Surrogate-model predictions

At the ML-estimated r²SCAN+rVV10 level, a film of TiSi2(010) [Cmcm] on TiGa3(101) shows an interfacial work of separation of 3.09 J/m2.
At the ML-estimated r²SCAN+rVV10 level, a film of Rh(111) on LaZn(110) shows an interfacial work of separation of 3.91 J/m2.
According to ML-estimated r²SCAN+rVV10, a film of Zr5Te6(10-11) on KNbO3(010) (remark: this method failed a lab check: work of separation) has an interfacial work of separation of 0.91 J/m2.
At the ML-estimated r²SCAN+rVV10 level, a film of Co2FeAl(111) on FeSn(0001) shows an interfacial work of separation of 4.22 J/m2.
At the ML-estimated r²SCAN+rVV10 level, a film of MgH2(101) on ZnSiO3(100) shows an interfacial work of separation of 1.41 J/m2.
At the ML-estimated r²SCAN+rVV10 level, P42/mnm GeO2(110) on P4/nmm SrHBr(001) shows an interfacial work of separation of 0.33 J/m2.
According to ML-estimated r²SCAN+rVV10, a film of AlN(10-10) on MgCO3(10-14) has an interfacial work of separation of 1.16 J/m2.
At the ML-estimated r²SCAN+rVV10 level, Cmcm Fe3Al2Si4(010) on Ama2 Sr2SnS4(100) (remark: this method failed a lab check: work of separation) shows an interfacial work of separation of 1.51 J/m2.
At the ML-estimated r²SCAN+rVV10 level, Fd-3m Bi2Ru2O7(110) on P63/m Nb3Se4(10-10) shows an interfacial work of separation of 2.3 J/m2.
At the ML-estimated r²SCAN+rVV10 level, Ta-terminated tungsten carbide-structured TaN(0001) covered by Tl(0001) (remark: this method has passed no lab check, and failed one on pairs that react) shows an interfacial work of separation of 2.47 J/m2.
According to ML-estimated r²SCAN+rVV10, a film of YCu5(11-21) on Hf(0001) has an interfacial work of separation of 3.57 J/m2.
According to ML-estimated r²SCAN+rVV10, P63/mmc C(0001) on R3m ZrCl2(0001) (remark: this method failed a lab check: work of separation) has an interfacial work of separation of 0.22 J/m2.
According to ML-estimated r²SCAN+rVV10, a film of PtGe(101) on Fe(110) has an interfacial work of separation of 3.66 J/m2.
At the ML-estimated r²SCAN+rVV10 level, a film of PdHg(110) on ZnWO4(110) (remark: this method failed a lab check: work of separation) shows an interfacial work of separation of 0.81 J/m2.
At the ML-estimated r²SCAN+rVV10 level, P63/mmc TaS2(0001) on I-42d AgGaTe2(110) (remark: this method failed a lab check: work of separation) shows an interfacial work of separation of 0.27 J/m2.
According to ML-estimated r²SCAN+rVV10, a film of MoSi2(110) on NiTe2(0001) has an interfacial work of separation of 1.32 J/m2.
According to ML-estimated r²SCAN+rVV10, a film of Cu2GeTe3(010) on Pt3Ge2(100) has an interfacial work of separation of 1.57 J/m2.
According to ML-estimated r²SCAN+rVV10, I-42d AgAlS2(103) on R-3m NaRhO2(0001) has an interfacial work of separation of 0.71 J/m2.
According to ML-estimated r²SCAN+rVV10, Pb(001) on WO3(010) (monoclinic tungsten trioxide structure) (remark: this method failed a lab check: a work of adhesion's change between two substrates) has an interfacial work of separation of 0.49 J/m2.
At the ML-estimated r²SCAN+rVV10 level, Cmce Bi2TeO6(010) on P4/nmm SnO(001) shows an interfacial work of separation of 1.39 J/m2.
At the ML-estimated r²SCAN+rVV10 level, Pm-3m CsCl(100) on F-43m ZnSe(110) shows an interfacial work of separation of 0.51 J/m2.
At the ML-estimated r²SCAN+rVV10 level, a film of Cu3NbS4(100) on NaYS2(10-14) shows an interfacial work of separation of 0.92 J/m2.
At the ML-estimated r²SCAN+rVV10 level, a film of NiAs(10-10) on Ba2BiSbO6(11-20) (remark: this method failed a lab check: work of separation) shows an interfacial work of separation of 0.85 J/m2.
According to ML-estimated r²SCAN+rVV10, a film of LaRu2(100) on NbGa3(001) has an interfacial work of separation of 3.62 J/m2.
At the ML-estimated r²SCAN+rVV10 level, a film of Ti2GaC(10-10) on Ni2Si(101) shows an interfacial work of separation of 2.59 J/m2.
According to ML-estimated r²SCAN+rVV10, a film of Zr5Ge3(0001) on La2O2Se(0001) (remark: this method failed a lab check: work of separation) has an interfacial work of separation of 1.73 J/m2.
At the ML-estimated r²SCAN+rVV10 level, a film of Cu(110) on Pd2Si(10-10) shows an interfacial work of separation of 3.34 J/m2.
At the ML-estimated r²SCAN+rVV10 level, zinc blende-structured BN(110) covered by Pd(111) (remark: this method failed its lab check) shows an interfacial work of separation of 1.79 J/m2.
At the ML-estimated r²SCAN+rVV10 level, MgGa2O4(001) covered by Pb(111) (remark: this method failed a lab check: a work of adhesion's change between two substrates) shows an interfacial work of separation of 0.41 J/m2.
According to ML-estimated r²SCAN+rVV10, Ni2B(101) covered by Ce(111) (remark: this method has passed no lab check, and failed one on pairs that react) has an interfacial work of separation of 3.83 J/m2.
At the ML-estimated r²SCAN+rVV10 level, Pm-3m ZrRh3(111) on P4/nmm NdSF(001) (remark: this method failed a lab check: work of separation) shows an interfacial work of separation of 2.03 J/m2.
At the ML-estimated r²SCAN+rVV10 level, a film of ThSiO4(100) on GdVO4(100) shows an interfacial work of separation of 1.78 J/m2.